compound; theory; remark; modulus of elasticity in tension [GPa]
amorphous MgO-In2O3-SnO2-WO3 (molar ratio 46.5:16.3:29.1:8.1); ML-r2SCAN+rVV10; a learned potential made the glass; 116
amorphous MgO-Ta2O5-Nb2O5 (molar ratio 72.6:19.1:8.3); ML-r2SCAN+rVV10; a learned potential made the glass; 112
amorphous Ge45Se47Fe8; ML-r2SCAN+rVV10; a learned potential made the glass; 32.4
amorphous As28Ge42Ti30; ML-r2SCAN+rVV10; a learned potential made the glass; 81